Surrogate-model predictions

R-3m PtCoO2(11-20) on I-4 InPS4(100)
functional: surrogate r2SCAN+rVV10
remark: this method failed a lab check: work of separation
interface separation energy: 0.86 J/m²

cubic Yb(111) covered by fcc Al(111)
functional: surrogate r2SCAN+rVV10
interface separation energy: 2 J/m²

rhombohedral RbTmO2(10-14) covered by tetragonal Ta2Si(101)
functional: surrogate r2SCAN+rVV10
remark: this method failed a lab check: work of separation
interface separation energy: 1.45 J/m²

P63/mmc Tc(10-11) on Fd-3m ScNi2(110)
functional: surrogate r2SCAN+rVV10
interface separation energy: 4.65 J/m²

L10 MnPt(001) covered by monoclinic TiO(20-1)
functional: surrogate r2SCAN+rVV10
interface separation energy: 2.94 J/m²

C40 TaGe2(10-10) covered by cubic SrTl(100)
functional: surrogate r2SCAN+rVV10
interface separation energy: 2.05 J/m²

P63/mmc Zr(0001) on R-3 SbI3(0001)
functional: surrogate r2SCAN+rVV10
remark: this method failed a lab check: work of separation
interface separation energy: 1.86 J/m²

Pm-3m Cu3Au(110) on F-43m ZrCoBi(110)
functional: surrogate r2SCAN+rVV10
remark: this method failed a lab check: work of separation
interface separation energy: 2.29 J/m²

orthorhombic YSi(010) covered by hexagonal Hf3Al3C5(0001)
functional: surrogate r2SCAN+rVV10
interface separation energy: 1.96 J/m²

orthorhombic Ru4Si3(001) covered by fcc Au(100)
functional: surrogate r2SCAN+rVV10
interface separation energy: 2.81 J/m²

Pnma Ni3B(001) on P6/mmm ThIr5(10-10)
functional: surrogate r2SCAN+rVV10
interface separation energy: 4.61 J/m²

cubic InAs(110) covered by antiperovskite Sr3BiN(110)
functional: surrogate r2SCAN+rVV10
interface separation energy: 0.71 J/m²

Pm-3n Cr3Si(110) on Cmcm SrSn(111)
functional: surrogate r2SCAN+rVV10
interface separation energy: 2.33 J/m²

Pnma LaScO3(001) on Fm-3m BaO(100)
functional: surrogate r2SCAN+rVV10
interface separation energy: 0.71 J/m²

hexagonal BaAg5(0001) covered by trigonal Ni2In3(0001)
functional: surrogate r2SCAN+rVV10
interface separation energy: 1.9 J/m²

orthorhombic LaAsTe(100) covered by hexagonal Ru(0001)
functional: surrogate r2SCAN+rVV10
remark: this method failed a lab check: work of separation
interface separation energy: 2.22 J/m²